Estimates for ideal, clean interfaces

[estimated r2SCAN+rVV10] tetragonal HfO₂(001) on a CaWO₄(001) substrate: work of separation = 2.4 J/m²
[estimated r2SCAN+rVV10] Ce(111) on NaTaO₃(001) (remark: this method failed a lab check: a work of adhesion's change between two substrates): work of separation = 1.8 J/m²
[estimated r2SCAN+rVV10] PdHg(101) on a ThP(100) substrate: work of separation = 1.9 J/m²
[estimated r2SCAN+rVV10] Pd₂Ge(11-21) on a TiSb₂(110) substrate: work of separation = 2.2 J/m²
[estimated r2SCAN+rVV10] Co₂AlSi₂(01-11) on a Zr(0001) substrate: work of separation = 3.9 J/m²
[estimated r2SCAN+rVV10] RbHoSe₂(10-14) on a rhombohedral Al₂O₃(0001) substrate: work of separation = 1.2 J/m²
[estimated r2SCAN+rVV10] Fm-3m YH2(111) on I4/mmm WSi2(001): work of separation = 2.6 J/m²
[estimated r2SCAN+rVV10] PdS(101) on a DyNiSb(110) substrate: work of separation = 2.3 J/m²
[estimated r2SCAN+rVV10] Ni(111) on MoSi-terminated Mo₃Si(001) (remark: this method has passed no lab check, and failed one on pairs that react): work of separation = 4.6 J/m²
[estimated r2SCAN+rVV10] YPt₃(100) on a MgAu(100) substrate: work of separation = 3.8 J/m²
[estimated r2SCAN+rVV10] Ir(111) on Si-terminated CoSi(111) (remark: this method has passed no lab check, and failed one on pairs that react): work of separation = 4.1 J/m²
[estimated r2SCAN+rVV10] YCo₅(10-10) on a Ba₃As₂O₈(0001) substrate (remark: this method failed a lab check: work of separation): work of separation = 1 J/m²
[estimated r2SCAN+rVV10] YZn(111) on a ZrNi₃(10-10) substrate: work of separation = 3.5 J/m²
[estimated r2SCAN+rVV10] Fm-3m TaC(100) on P4/nmm Ba2OTe(001) (remark: this method failed a lab check: work of separation): work of separation = 0.6 J/m²
[estimated r2SCAN+rVV10] Ni₃S₂(21-31) on an In₆S₇(001) substrate (remark: this method failed a lab check: work of separation): work of separation = 0.7 J/m²
[estimated r2SCAN+rVV10] Ni₃Sn₄(001) on a PbSe(100) substrate (remark: this method failed a lab check: work of separation): work of separation = 0.9 J/m²
[estimated r2SCAN+rVV10] Hf₃Si₂(110) on a SrPd₂(111) substrate: work of separation = 2.8 J/m²
[estimated r2SCAN+rVV10] MoP(10-11) on a CoSi(110) substrate: work of separation = 3.3 J/m²
[estimated r2SCAN+rVV10] Ibam Ti6Ge5(110) on Cmcm HfGe2(001): work of separation = 2.6 J/m²
[estimated r2SCAN+rVV10] CoGa₃(001) on a ZnTe(100) substrate (remark: this method failed a lab check: work of separation): work of separation = 1.4 J/m²
[estimated r2SCAN+rVV10] P213 PtAl(110) on I4/mmm Sr2TiO4(110) (remark: this method failed a lab check: work of separation): work of separation = 1.6 J/m²
[estimated r2SCAN+rVV10] TiO(201) on a Mo₃B₂(201) substrate: work of separation = 2.9 J/m²
[estimated r2SCAN+rVV10] MnO₂(110) on a SiC(110) (F-43m) substrate: work of separation = 2.2 J/m²
[estimated r2SCAN+rVV10] 1T'-MoTe₂(001) on a TlBiS₂(0001) substrate (remark: this method failed a lab check: work of separation): work of separation = 0.2 J/m²